Estimates, from a fitted model

Each compound, then its ML-estimated band gap [eV]
LiCu3FeSe4 [P-43m, no. 215] = 0.9
CaCdSiO4 = 4.8
MgSi = 0.9
Nb6VTa3O25 = 3.2
Hf0.96Zr0.04MnF6 = 6.0
BaCo2Se3 = 0.53
WSb2O5 [C2/m] = 2.3
Be0.85Hg0.15S = 3.2
Ca2Cd2AgSb3 = 0.66
Fe2Te2S6O25 = 2.6
Cd3N2 = 0.41
K3Nd0.25Sm0.75As2S8 [C2/c] = 2.2
Si0.0531C0.0059Ge0.926Co0.015 = 0.65
Cs3Sb1.81Er0.19Br9 = 2.5
PbS0.9Te0.1 = 0.48
K3ScV2S8 = 1.6